Estimates, from a fitted model

Each compound, then its ML-estimated forbidden gap [electronvolts]
RbTa2.85V0.15Te2O12 = 3.73
FeAl2SnS6 = 1.47
C0.49Ir0.51S2 = 1.80
Si0.85Sn0.15 = 0.79
Bi3BSO9 = 3.31
Bi0.8Y0.2VO4 = 2.65
Y2FeGaS6 = 1.48
Pnma SmZnCuO3 = 2.66